Surrogate-model predictions

According to ML-estimated r2SCAN+rVV10, TaSe$_{3}$(10-2)/Nb$_{2}$Se$_{3}$(10-1) has a work per unit area to separate the interface into two free surfaces of 0.39 J/m².
At the ML-estimated r2SCAN+rVV10 level, Pnnm CaBr2(010) on Pnma Ca2GeO4(101) shows a work per unit area to separate the interface into two free surfaces of 1.14 J/m².
According to ML-estimated r2SCAN+rVV10, Y$_{2}$BiO$_{2}$(103)/MoSi$_{2}$(001) has a work per unit area to separate the interface into two free surfaces of 1.59 J/m².
At the ML-estimated r2SCAN+rVV10 level, B$_{13}$C$_{2}$(0001)/NdGaO$_{3}$(110) (remark: this method failed a lab check: work of separation) shows a work per unit area to separate the interface into two free surfaces of 3.38 J/m².
At the ML-estimated r2SCAN+rVV10 level, SnO$_{2}$(101)/hexagonal MoS$_{2}$(0001) shows a work per unit area to separate the interface into two free surfaces of 0.42 J/m².
According to ML-estimated r2SCAN+rVV10, ScCl$_{3}$(0001)/RbCaF$_{3}$(100) has a work per unit area to separate the interface into two free surfaces of 0.2 J/m².
At the ML-estimated r2SCAN+rVV10 level, GeSb$_{2}$Te$_{4}$(0001)/CaGeN$_{2}$(110) shows a work per unit area to separate the interface into two free surfaces of 0.41 J/m².
According to ML-estimated r2SCAN+rVV10, TbHg(100)/BaAg$_{5}$(11-21) has a work per unit area to separate the interface into two free surfaces of 2.19 J/m².
According to ML-estimated r2SCAN+rVV10, V$_{2}$AlC(0001)/rhombohedral Al$_{2}$O$_{3}$(0001) (remark: this method failed a lab check: work of separation) has a work per unit area to separate the interface into two free surfaces of 2.73 J/m².
At the ML-estimated r2SCAN+rVV10 level, CaZn$_{2}$P$_{2}$(0001)/Cs$_{2}$Se$_{3}$(110) shows a work per unit area to separate the interface into two free surfaces of 0.43 J/m².
At the ML-estimated r2SCAN+rVV10 level, ZrSiS(001)/Rb$_{2}$Se$_{3}$(010) (remark: this method failed a lab check: work of separation) shows a work per unit area to separate the interface into two free surfaces of 0.33 J/m².
According to ML-estimated r2SCAN+rVV10, Fm-3m ThSe(100) on P63/mmc Cr2AlC(10-10) has a work per unit area to separate the interface into two free surfaces of 1.19 J/m².
According to ML-estimated r2SCAN+rVV10, Fe(110) on ZnTiO3(10−14) (ilmenite structure) (remark: this method failed a lab check: a work of adhesion's change between two substrates) has a reversible work per unit area to separate the interface into two free surfaces of 1.82 J/m².
At the ML-estimated r2SCAN+rVV10 level, P63/mmc Ru(0001) on Pnma PdSi(101) shows a work per unit area to separate the interface into two free surfaces of 3.69 J/m².
According to ML-estimated r2SCAN+rVV10, R-3m RbTmO2(0001) on P-6m2 InSe(0001) has a work per unit area to separate the interface into two free surfaces of 0.28 J/m².
At the ML-estimated r2SCAN+rVV10 level, Fm-3m SrO(100) on P-31m SrSb2O6(10-12) shows a work per unit area to separate the interface into two free surfaces of 1.15 J/m².